rhodium titanium antimonide (Rh3Ti2Sb8) in P31m, trigonal by ML-DFT-r2SCAN → plasma frequency 2.1 eV
Ba4Bi2O in I4mm, K on Ba's site by ML-r2SCAN+rVV10 with HSE06 band edges (remark: further charges may be stable) → transition level above valence band (+1/0) 0.0 eV
Li2SiN2 in Ibam, orthorhombic, (141) facet by ML-DFT-r2SCAN → surface energy 1.2 J/m²
diamond(001) covered by TiAl by ML-DFT-r2SCAN → interface energy 2.8 J/m²
Mg3Rh4Sn in R-3m, (10-14) surface by ML-DFT-r2SCAN → surface energy 1.9 J/m²
Rb2PtCl4 in P4/mmm, (111) surface, from the bulk band edges by ML-DFT-HSE06 → ionization potential 6.6 eV
Cs2K2Re6As4C4S9 in P-1, (01-1) surface, from the bulk band edges by ML-DFT-HSE06 → ionization potential 4.4 eV
TmAgSe2 in P3m1, neutral Se vacancy, Se-rich by ML-r2SCAN+rVV10 → formation energy 2.4 eV
manganese silver selenide (MnAg3Se6) in P6_322, hexagonal, pair of Mn_Ag and Ag_Mn antisite defects, charge: 0 by ML-DFT-r2SCAN → energy to exchange two nearby atoms 0.2 eV
Ba(110)/RhSi(001) (FeSi structure) by ML-r2SCAN+rVV10 (remark: this method failed a lab check) → work of separation 2.1 J/m²
a-Se53Ga27Sn20 by ML-r2SCAN+D3 (remark: a learned potential made the glass) → formation energy -0.5 eV/atom
AgTaO3–NaNb0.75Sb0.25O3 heterointerface, (001) orientation, at the in-plane lattice constant of NaNbO3 by an ML model of a dielectric-dependent hybrid + spin-orbit coupling (remark: this method failed a lab check) → hole barrier from the first layer into the second 1.0 eV
AcMo6Se8 in R-3 by ML-DFT-r2SCAN → formation energy -0.9 eV per atom
VTe2 bilayer by ML-r2SCAN+rVV10 (remark: this method failed a lab check) → work of separation 0.36 J/m²
Cu host with Rh solute at T = 700 K by ML-DFT-r2SCAN → free energy of segregation to grain boundaries -0.1 eV
Ca2CuO2Cl in R-3m, rhombohedral, substitutional promethium impurity at the calcium site by ML-DFT-HSE06 (remark: further charges may be stable; 4f levels left out) → transition level above valence band (+1/0) 3.5 eV
calcium molybdenum oxide (Ca3Mo2O10) in P2_1/c, monoclinic by ML-DFT-r2SCAN → mean electron effective mass 11 electron masses
LiAlSi2O6 in C2/c, monoclinic, substitutional titanium impurity at the aluminum site by ML-r2SCAN with HSE06 band edges (remark: further charges may be stable) → transition level above valence band (+1/0) 4.0 eV
Tl12C5S8 in I-4, tetragonal, (101) facet by ML-r2SCAN+rVV10 → surface energy 0.3 J/m²
orthorhombic Pb3O4(100) deposited on monoclinic LaTaO4(001) by ML-r2SCAN+rVV10 (remark: this method failed a lab check) → work of separation 1.0 J/m²
Y9MgSc2B3S22 in F222, orthorhombic, at a temperature of 300 K by ML-DFT-r2SCAN → isotopically pure lattice thermal conductivity 1.5 W/(m K)
BP(001) covered by MoIr by ML-DFT-r2SCAN → interface energy 1.6 J/m²
a-Al0.7Si0.19B0.11O0.8N0.53 by ML-r2SCAN with HSE06's shift (remark: a learned potential made the glass; this method failed a lab check) → predicted Tauc gap 4.9 eV
C14H13AgF6Ba5P in P-1, triclinic by ML-DFT-HSE06 → predicted band gap 1.8 eV